Q: What does ML-r2SCAN+rVV10 give for triclinic BaSrMg2As2F2 (P-1, triclinic)?
A: The compression modulus is 50 GPa.

Q: What does ML-HSE06 give for cubic SrNi3Si4O12 (Im-3, cubic)?
A: The predicted bandgap is 4.8 eV.

Task: estimate the ML-r2SCAN result for orthorhombic GdNiIn2 (Pmma, orthorhombic).
Answer: ΔH_f -0.5 eV atom⁻¹

Q: What does ML-r2SCAN give for Sr2Al3 (Cmce)?
A: The predicted bandgap is 0.0 eV.